{"formula": "amorphous Ti31Zn27Al26Zr16 oxide", "xc": "ML-r²SCAN", "remark": "a learned potential made the glass", "dielectric constant κ (static)": 18.1}
{"formula": "CaTi3C4", "sg": "Pm-3m", "case": "neutral carbon vacancy defect, carbon-rich environment", "xc": "ML-r²SCAN", "E_form [eV]": -0.78}
{"formula": "NaHf5Zr3S2N7 (111) surface", "sg": "P4mm", "xc": "ML-r²SCAN", "surface energy γ [J m⁻²]": 1.48}
{"formula": "Ba4P2Se", "sg": "P-3c1", "case": "single P ↔ Se site swap, charge: 0", "xc": "ML-r2SCAN+rVV10", "E_f (close antisite pair) [eV]": 0.18}
{"formula": "Li3TaSe4", "sg": "P-43m", "xc": "ML-HSE", "clamped-ion dielectric permittivity ε(∞)": 3.35}
{"formula": "CaLaPdZn (100) surface", "sg": "Amm2", "xc": "ML-r2SCAN+rVV10", "electron work function [eV]": 2.85}
{"formula": "B3 LiCl", "xc": "ML-r²SCAN", "average electron effective mass [mₑ]": 0.47}
{"formula": "Cs2PdCl6", "sg": "P-3m1", "xc": "ML-HSE", "clamped-ion dielectric permittivity ε(∞)": 3.55}